crystal & symmetry & theory & remark & r2SCAN band gap with spin-orbit coupling [eV] \\
\hline
Rb₂GeOTeS & P1 & ML-r²SCAN + spin-orbit coupling & - & 2.45 \\
SrCaS₂ & P6₃/mmc & ML-r²SCAN + spin-orbit coupling & - & 2.73 \\
C₁₃H₂₀Br₂N₅ & P1 & ML-r²SCAN + spin-orbit coupling & - & 2.52 \\
Ca₅Tl₃Zn₆O₁₄F₃ & P1̄ & ML-r²SCAN + spin-orbit coupling & - & 1.24 \\
YAlTe₃ & Cm & ML-r²SCAN + spin-orbit coupling & - & 0.92 \\
KICl₄ & P4̄m2 & ML-r²SCAN + spin-orbit coupling & - & 2.38 \\
Li₂ThCl₈ & C2/m & ML-r²SCAN + spin-orbit coupling & - & 3.00 \\
Na₁₂In₃GaTe₁₂ & C2/m & ML-r²SCAN + spin-orbit coupling & - & 1.46 \\
Sr₂AcAlS₅ & Cmc2₁ & ML-r²SCAN + spin-orbit coupling & - & 2.58 \\
Rb₂PCl₇ & Fm3̄m & ML-r²SCAN + spin-orbit coupling & - & 1.09 \\
Sc₂P₂S₆ & P2₁/c & ML-r²SCAN + spin-orbit coupling & - & 1.88 \\
Bi₄ZnO₉ & P2/c & ML-r²SCAN + spin-orbit coupling & - & 1.48 \\
PrZrCl7 & P-1 & ML-r²SCAN + spin-orbit coupling & 4f levels left out & 3.70 \\
InGeSO₃F₃ & P1̄ & ML-r²SCAN + spin-orbit coupling & - & 3.96 \\
La₂GeAt₂ & P3̄m1 & ML-r²SCAN + spin-orbit coupling & - & 0.32 \\
Na₂MgBiF₇ & Imma & ML-r²SCAN + spin-orbit coupling & - & 4.50 \\
Lu11Ce5O24 & C2 & ML-r²SCAN + spin-orbit coupling & - & 0.64 \\
NbSbO4 & Pc & ML-r²SCAN + spin-orbit coupling & - & 2.56 \\
AcI₂Br & Cmcm & ML-r²SCAN + spin-orbit coupling & - & 3.10 \\
C₁₁F₁₃N₃O₃ & P2₁ & ML-r²SCAN + spin-orbit coupling & - & 3.10 \\
PaBO₄ & C2 & ML-r²SCAN + spin-orbit coupling & - & 2.84 \\
C₁₂H₈Cl₂B₂O₅ & P1̄ & ML-r²SCAN + spin-orbit coupling & - & 3.11 \\
BaCa₃La₄Zr₃O₁₆ & P1̄ & ML-r²SCAN + spin-orbit coupling & - & 4.44 \\
Cs₃Rb₃Ca₆As₆P₂ & P4mm & ML-r²SCAN + spin-orbit coupling & - & 0.76 \\
KBaPS₄ & P2₁/m & ML-r²SCAN + spin-orbit coupling & - & 2.91 \\
C4H10Cl4O6 & P21/c & ML-r²SCAN + spin-orbit coupling & - & 4.39 \\
SrCaZnSb₂ & Cmc2₁ & ML-r²SCAN + spin-orbit coupling & - & 0.28 \\
NH₄K(H₂PO₄)₂ & P2₁/c & ML-r²SCAN + spin-orbit coupling & - & 6.16 \\
Ag₂H₂₈C₁₈Br₁₆O₁₁ & R3̄ & ML-r²SCAN + spin-orbit coupling & - & 2.76 \\
MgZnTe2 & Pna21 & ML-r²SCAN + spin-orbit coupling & - & 2.31 \\
RbSbCl₁₄ & P1 & ML-r²SCAN + spin-orbit coupling & - & 1.96 \\
Ag₂H₂CN₂O & P2₁/c & ML-r²SCAN + spin-orbit coupling & - & 2.17 \\